Estimated by a model fitted to DFT

monoclinic Ga2O3, nearest-neighbour configuration of the Y_Ga substitutional defect and the Li_i defect | ML-estimated HSE06 | binding energy for E_F pinned at mid-gap: 0.07 eV
Ge, defect pair of Ga on a lattice site and a vanadium interstitial | ML-hybrid DFT (HSE06) (remark: shallow levels aren't counted) | charge-state transition level (0/+) referenced to the VBM: 0.56 eV
theta-Al2O3, complex of Re at an Al site and interstitial H | estimated HSE06 | pair binding energy at total charge +1: 0.75 eV
monoclinic HfO2, nearest-neighbor pair of strontium at a hafnium site and substitutional molybdenum on the hafnium sublattice | estimated HSE06 (remark: shallow levels aren't counted) | transition level above valence band (+2/0): 0.72 eV
wurtzite BeO, -1 state of vacancy-assisted P on O sites (with V_O) | surrogate r2SCAN | migration barrier: 5.21 eV
diamond, single Pd atom replacing C immediately neighbouring an empty C lattice site | ML-estimated HSE06 (remark: shallow levels aren't counted) | distance of the 0/-1 level below the conduction band: 3.22 eV
low quartz (SiO2), complex of lithium in place of one silicon atom and an extra, interstitial fluorine atom | surrogate HSE06 (remark: shallow levels aren't counted) | transition level below conduction band (0/-1): 5.19 eV
crystalline InGaZnO4, with Ga and Zn ordered in rows, Na on Zn's site next to Zr on Ga's site | surrogate HSE06 | binding energy (attraction positive) for Na_Zn(-1) + Zr_Ga(+1) → Na_Zn–Zr_Ga(0): 0.47 eV
anatase (TiO2), Cl at an interstitial site and a single B atom replacing Ti on neighbouring sites | ML-HSE06 (remark: shallow levels aren't counted) | -1/-2 level, VBM-referenced: 3.45 eV
wurtzite AlN, Si on Al's site next to Si on N's site | ML-HSE06 | binding energy of the complex formed via Si_Al(+1) + Si_N(0) → Si_Al–Si_N(+1): 0.73 eV
bixbyite In2O3, Sc_In substitution paired with an O interstitial | estimated HSE06 | complex binding energy for total charge -2: 0.32 eV
rutile GeO2 (space group P42/mnm), nearest-neighbor pair of Lu on the Ge site and Al in place of one Ge atom | ML-predicted HSE06 | association energy for Al_Ge(-1) + Lu_Ge(0) → Al_Ge–Lu_Ge(-1): 0.29 eV
wurtzite GaN, N vacancy adjacent to the Mo-on-Ga substitution | ML-estimated HSE06 (remark: shallow levels aren't counted) | transition level above valence band (0/-1): 2.95 eV
zinc-blende AlAs, F on the As site next to Te in place of one As atom | surrogate HSE06 | binding energy of the +3 complex: -0.41 eV
wurtzite ZnO, Na at a Zn site paired with a Se_O substitution | estimated HSE06 (remark: shallow levels aren't counted) | ε(0/-1) − E_V: 1.19 eV
hexagonal La2O3 (space group P-3m1), complex of a gallium atom occupying an oxygen site and germanium replacing a lanthanum atom | ML-predicted HSE06 | binding energy of the complex formed via Ga_O(-1) + Ge_La(-1) → Ga_O–Ge_La(-2): 1.79 eV
β-Si3N4, substitutional Hf on the Si site in the first coordination shell of one S atom in place of a host N atom | ML-estimated HSE06 | fixed-charge binding energy for Hf_Si(0) + S_N(0) → Hf_Si–S_N(0): 0.91 eV
In0.5Ga0.5As, with In and Ga in alternate (001) planes (the real alloy is mostly random), nearest-neighbor pair of a Mo atom occupying an In site and Cu replacing a Ga atom | ML-estimated HSE06 | energy released by the reaction Cu_Ga(-1) + Mo_In(+1) → Cu_Ga–Mo_In(0): 0.37 eV
SiGe, ordered as zinc blende (the real alloy is random), substitutional aluminum on the germanium sublattice next to a vacancy on the silicon site | ML-HSE06 | binding energy (positive if they attract) (Fermi level at the valence band's top): 1.11 eV
3C-SiC, extra Fe atom between lattice sites and an interstitial Fe atom side by side | estimated HSE06 (remark: shallow levels aren't counted) | ε(+1/0) referenced to the valence band edge: 2.02 eV
HfZrO4 (space group Pc), Ti-on-Zr substitution and Ba on the Hf sublattice on neighbouring sites, an ordered alloy | surrogate HSE06 | association energy for Ba_Hf(+1) + Ti_Zr(0) → Ba_Hf–Ti_Zr(+1): 0.75 eV
GaSb, Y_Ga–V_Ga complex in charge state -1, zinc-blende | estimated HSE06 | migration barrier: 1.93 eV
zinc-blende GaAs (space group F-43m), nearest-neighbour pair of Ga at a site normally held by As and Cl on the As sublattice | ML-estimated HSE06 | energy lowering upon pairing, Cl_As(+2) + Ga_As(-2) → Cl_As–Ga_As(0): 1.23 eV
cubic BAs (space group F-43m), Ba substituting for B paired with substitutional Mn on the B sublattice | estimated HSE06 | E_B (neutral): 0.36 eV
zinc-blende GaP (space group F-43m), nearest-neighbour configuration of one Nb atom in place of a host Ga atom and one O atom in place of a host P atom | ML-estimated HSE06 (remark: shallow levels aren't counted) | E_C − ε(0/-1): 0.7 eV
Sc2O3 (space group Ia-3), W interstitial with charge +4, bixbyite | ML-estimated r2SCAN | migration energy: 2.37 eV
zinc-blende InP, complex of a gallium atom occupying an indium site and an extra, interstitial oxygen atom | ML-predicted HSE06 | binding energy of the complex formed via Ga_In(0) + O_i(0) → Ga_In–O_i(0): 0.18 eV
hcp cobalt metal (space group P63/mmc), vacancy-mediated vanadium diffusion on the cobalt sublattice | ML-estimated DFT (r2SCAN) | migration barrier: 0.8 eV
rutile SnO2, Lu_Sn-V_Sn complex | ML-estimated HSE06 (remark: shallow levels aren't counted) | 0/-1 level relative to the VBM: 1.42 eV
YOF (space group R-3m), S interstitial in the +2 charge state, rhombohedral | ML-HSE06 | rate-limiting migration barrier: 1.49 eV
MgO (space group Fm-3m), complex of substitutional Re on the Mg sublattice and Re on the Mg site | estimated HSE06 (remark: shallow levels aren't counted) | +5/+4 level, VBM-referenced: 1.24 eV
litharge-type SnO, Be_Sn substitution next to N at an O site | ML-estimated HSE06 | binding energy with the Fermi level at the conduction band's bottom: 0.02 eV